# Approximate values from a learned model (not calculations)

an ML model of the study of a defect (r2SCAN, against HSE06's band edges) run on SrZnOS (P63mc, hexagonal), Pd substituting for Sr (PdSr) (remark: further charges may be stable) finished: defect's formation energy in mid-gap, under the growth that favours it = 2.3 eV
ML-r2SCAN+rVV10 with HSE06 band edges run on chalcopyrite-type ZnSnSb2, Al substituting for Zn (AlZn), growth conditions most conducive to defect formation (remark: further charges may be stable) finished: formation energy with Fermi level in mid gap = 0.4 eV